Properties predicted by machine learning for materials that may not exist (not first-principles results).

Within ML-HSE06 + SOC, the Al0.125Ga0.875As0.5625Sb0.4375–Al0.625Ga0.375As0.3125Sb0.6875 heterointerface, strained to InP (001) (remark: this method failed a lab check) is found to have a valence band step from Al0.625Ga0.375As0.3125Sb0.6875 to Al0.125Ga0.875As0.5625Sb0.4375 of -0.01 eV.

Nd5Y10P6N9 (P-3m1, no. 164) was studied in ML-B3LYP (remark: without LO-TO splitting), where its ω_max(Γ) equals 593 cm-1.